Output of a DFT surrogate for possibly hypothetical materials (not first-principles results)

gallium in aluminum at 800 K by ML-r2SCAN -> free energy of segregation to grain boundaries -0.24 eV
scandium in molybdenum at 400 K by ML-r2SCAN -> free energy of segregation to grain boundaries -0.61 eV
phosphorus in copper at 550 K by ML-r2SCAN -> free energy of segregation to grain boundaries -0.87 eV
tin in copper at 450 K by ML-r2SCAN -> free energy of segregation to grain boundaries -0.63 eV
hafnium in copper at 850 K by ML-r2SCAN -> free energy of segregation to grain boundaries -0.82 eV
nitrogen in iridium at 900 K by ML-r2SCAN -> free energy of segregation to grain boundaries -1.09 eV
hydrogen in copper at 900 K by ML-r2SCAN -> free energy of segregation to grain boundaries -0.19 eV
bismuth in copper at 500 K by ML-r2SCAN -> free energy of segregation to grain boundaries -1.04 eV